A fitted model's guesses for known or invented materials (not calculations):

We ran ML-r2SCAN on Mg$_6$IrO$_8$ (No. 166) and found that its Young modulus is 230 GPa.
When LuGa$_3$C$_3$ (No. 194) is calculated with ML-r2SCAN+rVV10, the Young modulus is 328 GPa.